Estimated by a model fitted to DFT

1. P21/c MoO2(10-1) on I-42d CuBSe2(110): ML-estimated r²SCAN+rVV10 (remark: this method failed a lab check: work of separation) W_sep 1.39 J/m2